Formula	Space group	Method	Remark	Result
orthorhombic LiHf2ZrRh2Ir3Al2Si	Imm2, No. 44	ML-r2SCAN	-	B0 199 GPa
amorphous germanium-boron-tellurium-selenium (31 at.% Ge, 13 at.% B, 42 at.% Te and 14 at.% Se)	-	ML-r2SCAN	a learned potential made the glass	ε(0) 19.1